Estimates, from a fitted model

Each compound, then its ML-estimated second-order elastic constant C44 [GPa]
Ru0.6Cl0.4Se1.92 [Pa-3, #205] 33.4
bismuth phosphide BiP 24.1
lanthanum aluminum phosphide LaAlP 46.5
MnClF 17.0
Gd2B5F21 [P41212, #92] 14.4
cobalt boride CoB2 146
P13Gd [Fm-3c, #226] 23.4
Al0.77Ga0.23N [P63mc] 116